Machine-learning estimates, not calculations

- YSi2(10-11) [P6/mmm]/Ru5Si3(110) [Pbam] junction: ML-predicted r²SCAN+rVV10 work of separation 3.7 J/m2
- Pd4Se(110) [P-421c]/Bi4Se3(0001) [R-3m] junction: ML-predicted r²SCAN+rVV10 work of separation 2 J/m2
- Pnma SrNbO3(100) on Pnma LaGaO3(100): ML-predicted r²SCAN+rVV10 (remark: this method failed a lab check: work of separation) work of separation 3.1 J/m2
- P213 PdGa(111) on P42/nmc HfO2(101): ML-predicted r²SCAN+rVV10 (remark: this method failed a lab check: work of separation) work of separation 1.1 J/m2
- Bi4Se3(0001) [R-3m]/LaCuO2(11-20) [R-3m] junction: ML-predicted r²SCAN+rVV10 (remark: this method failed a lab check: work of separation) work of separation 0.5 J/m2
- CuAu(101) [P4/mmm]/SiSe2(110) [Ibam] junction: ML-predicted r²SCAN+rVV10 (remark: this method failed a lab check: work of separation) work of separation 0.4 J/m2
- P6/mmm LaGa2(10-12) on I4/mmm ZrH2(101): ML-predicted r²SCAN+rVV10 work of separation 1.7 J/m2
- YIr2(110) [Fd-3m]/Ba3SnO(110) [Pm-3m] junction: ML-predicted r²SCAN+rVV10 work of separation 2 J/m2
- Co(0001)/BeAl2O4(101) (olivine structure): ML-predicted r²SCAN+rVV10 (remark: this method failed a lab check: a work of adhesion's change between two substrates) work of separation 1.4 J/m2
- YSi2(001) [I41/amd]/CaCN2(11-20) [R-3m] junction: ML-predicted r²SCAN+rVV10 (remark: this method failed a lab check: work of separation) work of separation 0.6 J/m2
- Hf5Ge3(0001) [P63/mcm]/RbErO2(10-14) [R-3m] junction: ML-predicted r²SCAN+rVV10 (remark: this method failed a lab check: work of separation) work of separation 1.6 J/m2
- Pd13Te3(100) [Fd-3m]/SiC(110) [F-43m] junction: ML-predicted r²SCAN+rVV10 (remark: this method failed a lab check: work of separation) work of separation 3 J/m2
- SrPd2(100) [Fd-3m]/Li2Te(111) [Fm-3m] junction: ML-predicted r²SCAN+rVV10 (remark: this method failed a lab check: work of separation) work of separation 1 J/m2
- Ta(110)/SrO(110) (rock salt structure): ML-predicted r²SCAN+rVV10 (remark: this method failed a lab check: a work of adhesion's change between two substrates) work of separation 2.3 J/m2
- P63/mmc Co(10-10) on Im-3m W(111): ML-predicted r²SCAN+rVV10 work of separation 5.9 J/m2
- P42/mnm MoO2(100) on Pm-3m SrTl(110): ML-predicted r²SCAN+rVV10 work of separation 1.5 J/m2